Estimated by a model fitted to DFT

ML-estimated r²SCAN+rVV10 gives the Cmcm ScGe(001)/I4/mcm CoSn2(110) interface a W_sep of 1.9 J m⁻². ML-estimated r²SCAN+rVV10 predicts that the Fm-3m NaBr(110)/P4/nmm LaOF(001) interface has a W_sep of 0.8 J m⁻². ML-estimated r²SCAN+rVV10 predicts that the Pm-3m ScAl3(100)/Pnnm RuAs2(101) interface (remark: this method failed a lab check: work of separation) has a W_sep of 2.6 J m⁻². ML-estimated r²SCAN+rVV10 gives the I4/mcm Ta5Ge3(110)/I4/mmm Gd2BiO2(001) interface a W_sep of 2.9 J m⁻². ML-estimated r²SCAN+rVV10 predicts that the Pm-3m LaCd(110)/I-42d AgGaS2(101) interface (remark: this method failed a lab check: work of separation) has a W_sep of 1.8 J m⁻². ML-estimated r²SCAN+rVV10 predicts that Pm-3m YPt3(110) on Pnma PtGe(011) has a W_sep of 3 J m⁻². ML-estimated r²SCAN+rVV10 predicts that P63/mmc Ti3SiC2(10-12) on P63/mmc Zr(10-11) has a W_sep of 4 J m⁻². ML-estimated r²SCAN+rVV10 predicts that the Pm-3m ScAl3(100)/P63/mmc Cd(10-10) interface has a W_sep of 1.6 J m⁻². ML-estimated r²SCAN+rVV10 predicts that the Fm-3m Pd(100)/R-3 ZnSnF6(11-20) interface (remark: this method failed a lab check: work of separation) has a W_sep of 0.7 J m⁻². ML-estimated r²SCAN+rVV10 gives the I4/mcm Mo5Si3(101)/P63/mmc Nb4AlC3(0001) interface a W_sep of 4.5 J m⁻². ML-estimated r²SCAN+rVV10 predicts that the I4/mmm Na2HgO2(001)/Fm-3m BaO(100) interface has a W_sep of 0.6 J m⁻². ML-estimated r²SCAN+rVV10 predicts that Pm-3m CoAl(110) on P-4m2 InGaP2(112) [zincblende (110)] (remark: this method failed a lab check: work of separation) has a W_sep of 2.1 J m⁻². ML-estimated r²SCAN+rVV10 gives the I-42d ZnSnP2(110)/Fm-3m Rb2Se(110) interface a W_sep of 0.7 J m⁻². ML-estimated r²SCAN+rVV10 predicts that the P63/mmc Os(10-10)/C2/m Ni3Sn4(20-1) interface has a W_sep of 3.7 J m⁻². ML-estimated r²SCAN+rVV10 predicts that the R-3m MoB2(10-14)/P63/mmc Ti3AlC2(0001) interface has a W_sep of 4.8 J m⁻². ML-estimated r²SCAN+rVV10 gives the Cmcm YSi(111)/P-3m1 SrMg2Sb2(10-11) interface (remark: this method failed a lab check: work of separation) a W_sep of 1 J m⁻². ML-estimated r²SCAN+rVV10 gives Ba(110) on top of MgAl2O4(001) (remark: this method failed a lab check: a work of adhesion's change between two substrates) a W_sep of 0.5 J m⁻². ML-estimated r²SCAN+rVV10 gives the P63/mmc TaS2(0001)/F-43m ZnSe(100) interface (remark: this method failed a lab check: work of separation) a W_sep of 0.4 J m⁻². ML-estimated r²SCAN+rVV10 predicts that Na(110) on CaZrO3(001) (orthorhombic perovskite structure) (remark: this method failed a lab check: a work of adhesion's change between two substrates) has a W_sep of 0.6 J m⁻². ML-estimated r²SCAN+rVV10 gives R-3m Ti5Al2C3(0001) on F-43m AlAs(111)A (remark: this method failed a lab check: work of separation) a W_sep of 2.8 J m⁻². ML-estimated r²SCAN+rVV10 predicts that the P63/mmc Er(0001)/P63/mmc AuSn(0001) interface has a W_sep of 3.3 J m⁻². ML-estimated r²SCAN+rVV10 predicts that the Pm-3n Nb3Te(100)/Pmmn Cu3Al(001) interface has a W_sep of 3 J m⁻². ML-estimated r²SCAN+rVV10 gives the Fm-3m RbCl(100)/P-31m SrSb2O6(10-12) interface a W_sep of 0.5 J m⁻². ML-estimated r²SCAN+rVV10 predicts that Fm-3m LaMg3(100) on F-43m AlP(110) (remark: this method failed a lab check: work of separation) has a W_sep of 1.5 J m⁻². ML-estimated r²SCAN+rVV10 predicts that the R-3m Sb2Te2Se(0001)/Fm-3m Rb2Se(111) interface has a W_sep of 0.2 J m⁻². ML-estimated r²SCAN+rVV10 gives the Pm-3m MgAu(111)/R-3c LaCuO3(01-12) interface a W_sep of 4.6 J m⁻². ML-estimated r²SCAN+rVV10 predicts that R-3c LaAlO3(10-14) on Cmcm CaPtO3(110) has a W_sep of 3.8 J m⁻². ML-estimated r²SCAN+rVV10 predicts that P63/mmc Co(0001) on Pnma AlO2H(100) (remark: this method failed a lab check: work of separation) has a W_sep of 0.5 J m⁻². ML-estimated r²SCAN+rVV10 predicts that the Fm-3m Ar(110)/P63mc InN(11-20) interface has a W_sep of 0.2 J m⁻². ML-estimated r²SCAN+rVV10 predicts that Ti(0001) on top of anatase-structured TiO2(001) (remark: this method failed a lab check: a work of adhesion's change between two substrates) has a W_sep of 3.3 J m⁻². ML-estimated r²SCAN+rVV10 gives the Cmcm Zr3AlN(010)/Fm-3m LaSb(100) interface a W_sep of 2.1 J m⁻². ML-estimated r²SCAN+rVV10 gives the Fm-3m YP(100)/P63/mmc C(0001) interface a W_sep of 0.4 J m⁻².